Wherever a method is named below, the value is a machine-learned estimate of what it would give, not a calculation or measurement. Some random noise has been added.

Density functional theory with ML-estimated HSE06 puts the E_bind (neutral defects, > 0 is attractive) for a gold–antimony defect pair (Au_i–Sb_O) in MgO at about 2.2 eV.
With ML-estimated HSE06, the Eb for neutral pair from neutral constituents (energy cost of separating the pair) for a complex of an interstitial Ti atom and substitutional Mo on the Ca site in cubic CaF2 is 2.7 eV.
The predicted E_bind for neutral defects (energy cost of separating the pair) for In on Zr's site next to P on O's site in monoclinic ZrO2 (P21/c), using ML-estimated HSE06, is 1.7 eV.
Using ML-estimated HSE06, we find that the binding energy (positive if they attract) (between neutral defects) for a Mn_{Ga}-Sr_{Ga} pair in zinc-blende GaP (F-43m, #216) is 0.95 eV.
For the complex formed by a Te dopant on a F site and a Ga dopant on a Ca site in CaF2 (Fm-3m), ML-estimated HSE06 gives the binding energy (positive if they attract) (between neutral defects) as 5.36 eV.
The short answer is that the ML-estimated HSE06 Eb (neutral pair from neutral constituents, > 0 is attractive) for substitutional silicon on the boron site complexed with a boron self-interstitial in c-BN is 0.35 eV.
The table lists the ML-estimated HSE06 complex binding energy (energy cost of separating the pair) for neutral pair from neutral constituents for the Pt_Si-Co_i associate in zircon-type HfSiO4 as 6.00 eV.
